Estimates, from a fitted model

For each compound: ML-estimated band gap [electron volts]; ML-estimated enthalpy of formation [eV/atom]; ML-estimated thermal conductivity κ [W/(m K)]; ML-estimated atomic volume Ω [Å^3]
Cs2Ti6O13 | 3.28 -3.16 2.0 13.5
Co2As2H4BaO10 | 3.13 -1.58 1.8 11.3
KLa3P2S10 | 3.27 -1.61 1.0 24
Gd3Ta3TiO14 | 4.15 -3.47 2.1 12.4
Cs2Ba3S4O16 | 7.39 -2.37 1.2 16.7
Nd2CaO4 (space group R3c) | 5.00 -3.59 2.0 15.1
AgAuS4 | 1.26 -0.07 1.6 21
Ca6Er2Ge4O17 | 5.28 -3.01 2.9 14.1
ZnSe0.58Te0.42 | 2.26 -0.75 6.4 25
GeSe2F6 | 3.55 -1.86 1.5 17.7
TmScO3 | 5.89 -3.94 2.9 12.1
Cs2PbCd0.6Cl5.4 | 3.65 -1.75 0.37 33
K2ZrC3Cl18 | 4.26 -1.06 0.8 27
Sr3HoRhSe0.08S5.92 | 1.63 -1.93 1.0 23
K2.85Na0.15Sb | 1.14 -0.51 0.8 41
C6H4HgCl2N3 | 3.36 0.07 1.6 13.6
strontium selenogallate (SrGa2Se4) (space group I4/mcm) | 2.84 -1.23 1.4 27
RbAlI3 | 3.41 -1.15 0.47 42
Cs2SCl6 | 2.74 -1.24 0.67 30
Ag2HgGeS2Se2 | 1.50 -0.27 0.32 24
RbGa2NaSe4 | 2.69 -1.07 1.2 28
CoAgS2 | 0.99 -0.39 3.5 17.2
Ho0.6Al0.4FeO3 | 2.04 -2.74 4.4 10.9
BaZr4(AsO4)6 (space group R-3) | 5.02 -2.43 3.3 15.8